Compound; Space group; Method; Remark; Result
Ag4SrBa3(31-1) surface; No. 6; an ML model of the study of adsorption in HSE06 (starting from r2SCAN's structures); -; adsorption energy of OH by HSE06 -1.9 eV
cubic ZrB12(111)/rhombohedral CaPdF6(01-12); -; ML-r2SCAN+rVV10 with HSE06 band edges; this method failed a lab check; electron barrier 1.1 eV
Sc2MgIr3; P3m1; ML-DFT (r2SCAN); -; formation energy -0.8 eV per atom
NaTaO3(001) (orthorhombic perovskite type) with a Ni(111) overlayer; -; ML-r2SCAN+rVV10 with HSE06 band edges; -; electron barrier 0.4 eV